According to ML-r2SCAN+rVV10, Fm-3m NiSi2(111) on I4/mmm TiGa3(112) (remark: this method failed a lab check) has a work of separation per unit area of 2.20 J m⁻².
According to ML-r2SCAN, amorphous ZrO2 with a Ti3Cd metal gate, interfacial oxygen 2 nm⁻² (remark: a learned potential made the glass) has an unrelaxed work of separation of 3.89 J m⁻².